# Machine-learning estimates

According to ML-DFT-HSE06, a (100)-oriented surface of Ge₃O₄ in P4₂/mbc (from the bulk band edges) has a valence band maximum below the vacuum level of 5.6 eV. According to ML-DFT-r2SCAN, a (112)-oriented surface of In₂AlSb₃ in Imm2 (from the bulk band edges) has a valence band maximum below the vacuum level of 4.8 eV.